Values estimated by a neural network for materials that may not exist (not first-principles results)

Q: What does ML-r2SCAN+U shifted to the HSE06 gap give for InWSeF₂ [P4/mmm]?
A: The η_max of an ideal 0.5 μm thick solar cell (direct transitions only) is 10.3 %.

Task: estimate the ML-r2SCAN+U shifted to the HSE06 gap result for CdTiO₃ [P1].
Answer: η_max of an ideal 0.5 μm thick solar cell (direct transitions only) 0.0 %